Machine-learning estimates, not calculations

Q: What does ML-predicted r2SCAN+rVV10 give for cubic TbMg (100) on a rhombohedral Fe2O3 (10-11) substrate (remark: this method failed a lab check: work of separation)?
A: The work of separation is 4 J/m².

Q: What does ML-predicted r2SCAN+rVV10 give for cubic MgAu (111) on a cubic Mo (110) substrate?
A: The work of separation is 3 J/m².